Rough figures, taken from calculations and perturbed at random

approximate HSE gives the Be-Be pair (Be_In–Be_In) in ZB indium phosphide (remark: the host may rearrange around Be_In–Be_In(0)) a (0/2-) thermodynamic transition level above the valence band edge of -0.17 eV.
approximate HSE gives the Ga-N pair (Ga_Ge–N_Ge) in alpha-germanium an Eb for (Ga_Ge–N_Ge)^{0} from Ga_Ge^{-} + N_Ge^{+} (energy released on pairing) of 1 eV.